A fitted model's guesses for possibly hypothetical materials (not simulated directly)

When vacancy-mediated N self-diffusion in cubic ordered Zr₀.₂₅Hf₀.₇₅N [Pm3̄m, no. 221] (path: the easiest) is calculated with ML-r2SCAN on a learned potential's paths, the diffusion barrier is 2.79 eV.

When a (201) slab of monoclinic Y₂InFe₂SnN₂ [Cm, no. 8] is calculated with an ML model of the study of adsorption in HSE06+D4 (starting from r2SCAN's structures), the adsorption energy E_ads of H₂O calculated using HSE06 with the D4 dispersion correction is -0.95 eV.

When orthorhombic CaAl₂Se₂S₂ [Cccm, no. 66] is calculated with ML-r2SCAN+rVV10, the enthalpy of formation is -1.52 eV atom⁻¹.

We ran ML-HSE06 + spin-orbit coupling on Al0.25Ga0.75P/AlAs on In0.125Ga0.875As(001) (remark: this method failed a lab check) and found that its valence band offset of the first layer with respect to the second layer is 0.19 eV.

We ran ML-r2SCAN+rVV10 on rhombohedral Zr₅C₂S₄ [R3̄m, no. 166] and found that its plasma frequency is 2.64 eV.

We ran ML-r²SCAN on Hf6Zr2H2O15 [P-1] and found that its predicted energy gap is 4.00 eV.

When amorphous Si75Al16Nb9 oxide is calculated with ML-r2SCAN+rVV10 (remark: a learned potential made the glass), the volumetric mass density is 2.47 g cm⁻³.

When a (001) slab of orthorhombic NiFeSiO₄ [Pnma, no. 62] (from the bulk band edges) is calculated with ML-r2SCAN+U, the ionization energy is 5.31 eV.

We ran ML-r2SCAN+rVV10 on R-3m Ba3V2O8(01-12) on Pmn21 AgCd2GaS4(110) (remark: this method failed a lab check) and found that its work of separation (WoS) is 0.72 J m-2.

We ran an ML model of a dielectric-dependent hybrid + spin-orbit coupling on SrZrO3/BiYO3 on Sr0.5Pb0.5SnO3(001) (remark: this method failed a lab check) and found that its valence band offset of the first layer with respect to the second layer is -1.53 eV.

We ran ML-r²SCAN on tetragonal B₂O₂(SO₄) [I4̄2m, no. 121] and found that its average electron effective mass is 0.69 m_e.

We ran ML-r2SCAN+rVV10 on orthorhombic K₂ZnPo₂ [Ibam, no. 72] and found that its effective mass (holes) is 1.41 m_e.

When the (111) surface of LiAl3NiTe8Au3 [P-4] is calculated with ML-r²SCAN, the DFT-r2SCAN adsorption energy of atomic hydrogen is -0.33 eV.

When amorphous Zn–Ga–In–Sn–O (32.1 at.% Zn, 6.9 at.% Ga, 4.1 at.% In, 2.8 at.% Sn and 54.1 at.% O) is calculated with ML-r2SCAN+rVV10 (remark: a learned potential made the glass), the volumetric mass density is 5.75 g cm⁻³.

We ran ML-r²SCAN on triclinic Li₇OsO₆ [P1, no. 1] and found that its effective mass (holes) is 11.8 m_e.

We ran ML-r²SCAN on Y7Sn3C2 [Cmm2] and found that its enthalpy of formation is -0.75 eV atom⁻¹.

We ran ML-HSE06 on Ba replacing Cs (BaCs) in rhombohedral Cs₂SrU₃Se₈ [R3m, no. 160] (remark: further charges may be stable) and found that its donor level (+1/0) above E_v is 1.59 eV.

When K2RbSiH7 [P-1] is calculated with ML-r²SCAN, the effective mass (holes) is 2.61 m_e.

When Fm-3m NaBr(100) on P-421m AgYTe2(100) is calculated with ML-r2SCAN+rVV10 with HSE06 band edges, the valence band offset of the film with respect to the substrate is -1.22 eV.

When NaCeF6 [P42/m] is calculated with ML-r2SCAN+U, the compression modulus is 31.6 GPa.

When tetragonal AgPt [I4₁/a, no. 88] is calculated with ML-r²SCAN, the predicted energy gap is 0.00 eV.

When amorphous Si23Ga7Te44Se26 is calculated with ML-HSE06 (remark: a learned potential made the glass), the predicted band gap excluding tail states is 1.89 eV.

When cadmium (0001) in contact with baddeleyite-structured zirconia (001) is calculated with ML-r2SCAN+rVV10 (remark: this method failed a lab check), the interfacial cleavage energy is 0.56 J m-2.

We ran ML-r2SCAN with HSE06 band edges on the molybdenum monoboride/c-BN (001) contact (remark: this method failed a lab check) and found that its n-SBH is 3.13 eV.